Predictions of a model fitted to DFT for materials that may not exist

ML-HSE06 with spin-orbit coupling run on Cu1 Ga1 Hg2 S4 (I4̄, #82) finished: predicted E_gap = 0.92 eV
ML-r2SCAN run on Al2 Mg1 P4 Sn1 (Pc, #7) finished: modulus of elasticity in shear = 38.2 GPa
ML-HSE06+SOC run on ZnSe₀.₈₁₂₅S₀.₁₈₇₅/Ge₀.₇₅Si₀.₂₅ heterojunction, pseudomorphic on Si(001) (remark: this method failed a lab check) finished: conduction band lineup (Si₀.₂₅Ge₀.₇₅ measured from ZnS₀.₁₈₇₅Se₀.₈₁₂₅) = -0.03 eV
ML-r2SCAN run on SrPdZn11 (C2/m) finished: B0 = 83 GPa
ML-r²SCAN+rVV10 with HSE06 band edges run on RbPrO₂ (0001) [R3̄m] with a hexagonal Ru (101̄0) overlayer, coincidence cell 2 (remark: this method failed a lab check; 4f levels left out) finished: φBn = 4.08 eV
ML-r²SCAN+rVV10 run on a-HfSiON (24.5 at.% Hf, 15 at.% Si, 23 at.% O and 37.5 at.% N) (remark: a learned potential made the glass) finished: volumetric mass density = 7.66 g/cc
ML-HSE06 run on Ac3 P1 Se6 (Cmc2₁, #36) finished: predicted E_gap = 2.26 eV
ML-r²SCAN+rVV10 with HSE06 band edges run on Cu1 Ge1 La3 Se7 (P6₃, #173), point defect Gd_La, in the growth that favours it most (remark: further charges may be stable) finished: formation energy ΔEf with the Fermi level at the center of the bandgap = -0.06 eV
ML-r²SCAN+rVV10 run on ML MoSi₂N₄ in contact with Hf (0001) finished: unrelaxed work of separation W_sep = 0.38 J/m^2
ML-HSE06 run on Bi12 F5 O16 (P1̄, #2), point defect C_Bi (remark: further charges may be stable) finished: acceptor ionization energy (-/0) = 1.48 eV
ML-r2SCAN run on (110) Al3 Hf2 Ru1 surface (Ama2, #40) finished: electron work function = 4.17 eV
ML-r2SCAN run on (112̄0) Al1 Be3 Sb1 Se3 surface (R3m, #160) finished: IP = 5.36 eV
ML-r2SCAN run on Bi1 Hf2 Pt9 (Immm, #71) finished: formation energy from the elements = -0.74 eV/atom
ML-r²SCAN+rVV10 run on Al2 As3 Cd3 Sb1 (C2/m, #12) finished: B0 = 57 GPa
ML-r²SCAN+rVV10 with HSE06 band edges run on half-Heusler YNiSb (110) with an orthorhombic Co₂Si (001) overlayer (remark: this method failed a lab check) finished: φBn = 0.16 eV
ML-r2SCAN run on (110) Cu1 Mg1 Zn2 surface (Fm3̄m, #225) finished: specific surface energy = 0.90 J/m^2
ML-HSE06 run on ordered Hg₀.₅Mg₀.₅S (Pmn2₁, #31), point defect V_Mg (remark: further charges may be stable) finished: acceptor ionization energy (-/0) = 0.96 eV
ML-r2SCAN run on Ti4V2Co3Ni3 (Cccm) finished: B0 = 178 GPa
an ML model of a dielectric-dependent hybrid+SOC run on β-Ga₀.₅Al₁.₅O₃/β-AlGa₀.₇₅In₀.₂₅O₃ heterojunction, pseudomorphic on β-Ga₂O₃(2̄01) (remark: this method failed a lab check) finished: valence band lineup (β-Al₁.₅Ga₀.₅O₃ measured from β-AlIn₀.₂₅Ga₀.₇₅O₃) = -0.32 eV
ML-r²SCAN+rVV10 run on ML PtSe₂ in contact with TiC (100) finished: unrelaxed work of separation W_sep = 0.65 J/m^2
ML-r²SCAN on a learned potential's paths run on In2 Rh1 (I4₁/amd, #141), migration of the rhodium vacancy, path: the easiest finished: Em = 1.93 eV
ML-r2SCAN run on ordered PdSb₀.₅P₀.₅ (Pbcm, #57) finished: Drude plasma frequency = 4.71 eV
ML-r²SCAN+rVV10 run on Os (0001)/Ta₃N₅ (011) (pseudobrookite type) (remark: this method failed a lab check) finished: work of separation (WoS) = 2.05 J/m^2
ML-DD-RSH-CAM run on ordered Mg₀.₇₅Hg₀.₂₅Se (P4̄3m, #215), point defect Fe_Mg (remark: further charges may be stable) finished: (0/+) charge transition level above the VBM = 1.43 eV